Provenance: each value below was estimated by a machine-learned model emulating the named method, and none was calculated or measured. Some random noise has been added.

The value we adopt for the ML-predicted r2SCAN+rVV10 work of adhesion (energy per area to part the interface into relaxed surfaces, leaving the impurity where the energy is lower) of Ta (110) bonded to BaO-ended BaTiO3 (001) with hydrogen at 1/2 monolayer coverage in between (remark: this method failed a lab check: a work of adhesion's change between two substrates) is 0.7 J/m2.
ML-predicted HSE06 puts the interstitial-to-cluster binding energy for the silver interstitial attached to a vacancy decorated with one Sb on adjacent substitutional sites in Ge (germanium) (remark: all defects neutral) at about 3.6 eV.
For selenium substituting for Si at the interface of Si (001) with an overlayer of a-Al2O3 (remark: an idealized interface; a learned potential made the glass), the segregation energy (dopant energy at the best interface site minus that inside the semiconductor) expected from ML-predicted r2SCAN is -2.9 eV.
The ML-predicted r2SCAN functional places the solute segregation energy (energy with the dopant at its preferred interface site less that with it in the semiconductor) for the chromium interstitial at the interface that Si (110) forms with La (remark: an idealized interface) at -2.09 eV.
